Estimates for ideal, clean interfaces

MgGeN2 (100)/ZnSiO3 (110) was studied in ML-estimated r2SCAN+rVV10, where its separation work equals 1.62 J m⁻². Within ML-estimated r2SCAN+rVV10, PtSi (011)/RuB2 (001) is found to have a separation work of 3.06 J m⁻².